Estimates for ideal, clean interfaces

ML-r2SCAN+rVV10 gives IrO₂(100) [P4₂/mnm] on a PaN(100) [Fm3̄m] substrate a work of separation (WoS) of 5.23 J/m^2.